Task: estimate the ML-DFT (r2SCAN) result for ScIn2Ga3S9 [Cmc21].
Answer: electron effective mass m* 1.02 m0

Task: estimate the ML-DFT (r2SCAN) result for Cs4K2Pt3Cl12F6 [P63mc].
Answer: electron effective mass m* 2.9 m0

Q: What does ML-r2SCAN+U give for Ti3Fe5I9O3 [R-3c]?
A: The electron effective mass m* is 7.2 m0.

Task: estimate the ML-r2SCAN+rVV10 result for Tl2UGeSe4 [P2/m].
Answer: electron effective mass m* 4.0 m0

Task: estimate the ML-r2SCAN+rVV10 result for CsGaAsH [P1].
Answer: electron effective mass m* 0.253 m0

Task: estimate the ML-r2SCAN+rVV10 result for LaYGa2O6 [Pnma].
Answer: electron effective mass m* 0.46 m0

Q: What does ML-r2SCAN+rVV10 give for LaInP2S8 [P-1]?
A: The electron effective mass m* is 1.46 m0.

Q: What does ML-r2SCAN+rVV10 give for InIrSe3 [C2/m]?
A: The electron effective mass m* is 0.40 m0.

Task: estimate the ML-r2SCAN+rVV10 result for Na3TcAt7 [R-3c].
Answer: electron effective mass m* 3.2 m0

Task: estimate the ML-r2SCAN+rVV10 result for C8H12CdN8O4 [P21/c].
Answer: electron effective mass m* 8.0 m0

Q: What does ML-DFT (r2SCAN) give for LiLaBe2H8 [P-3]?
A: The electron effective mass m* is 2.41 m0.

Q: What does ML-DFT (r2SCAN) give for Rb2K2Bi2O5 [Cm]?
A: The electron effective mass m* is 1.49 m0.

Task: estimate the ML-DFT (r2SCAN) result for EuY2O4 [Pnma].
Answer: electron effective mass m* 0.82 m0

Task: estimate the ML-r2SCAN+rVV10 result for CsRb2I3 [P-3m1].
Answer: electron effective mass m* 0.35 m0

Task: estimate the ML-DFT (r2SCAN) result for Ba2ZrSnO6 [R3].
Answer: electron effective mass m* 0.48 m0

Q: What does ML-r2SCAN+rVV10 give for FrAg3HfS4 [P-43m]?
A: The electron effective mass m* is 0.33 m0.

Q: What does ML-DFT (r2SCAN) give for CsAcF4 [P4/mmm]?
A: The electron effective mass m* is 0.53 m0.

Q: What does ML-r2SCAN+U give for CrAlF6 [R-3]?
A: The electron effective mass m* is 6.6 m0.

Q: What does ML-r2SCAN+rVV10 give for Si4H4Li2O6 [C2]?
A: The electron effective mass m* is 1.61 m0.

Q: What does ML-r2SCAN+rVV10 give for RbAsH [C2/m]?
A: The electron effective mass m* is 0.34 m0.

Task: estimate the ML-DFT (r2SCAN) result for CaCdNH [P63mc].
Answer: electron effective mass m* 0.275 m0

Task: estimate the ML-r2SCAN+rVV10 result for CsRb2I2Br [I4/mmm].
Answer: electron effective mass m* 0.37 m0

Q: What does ML-r2SCAN+U give for CaMnAl2O6 [C2/c]?
A: The electron effective mass m* is 6.0 m0.

Q: What does ML-r2SCAN+rVV10 give for C15Cl9F3Sr2 [P21]?
A: The electron effective mass m* is 3.5 m0.